Machine-learning estimates, not calculations

| crystal | space group | system | theory | result |
|---|---|---|---|---|
| Hf0.5Zr0.5O2 in hafnia's polar orthorhombic form, with Hf and Zr in alternate (001) planes | - | 1NN complex of an interstitial K atom with N occupying one O site | ML-estimated HSE06 | binding energy of the +4 complex -0.26 eV |
| monoclinic HfO2 | P21/c | P_O substitutional defect and N at an interstitial site side by side | ML-predicted HSE06 | binding energy (positive if they attract) (Fermi level at the conduction band's bottom) -0.34 eV |